## Cd2Ba3P4 (space group C2/m)
ML-r²SCAN+rVV10 results
specific heat at constant volume at 298 K: 0.282 J/g·K

## GaCoF6 (space group P-1)
ML-r²SCAN+U results
specific heat at constant volume at 298 K: 0.683 J/g·K

## ZnIrMg2 (space group Cmcm)
ML-r2SCAN meta-GGA results
specific heat at constant volume at 298 K: 0.302 J/g·K

## Th2ZrRh4Sb4 (space group I-42m)
ML-r2SCAN meta-GGA results
specific heat at constant volume at 298 K: 0.185 J/g·K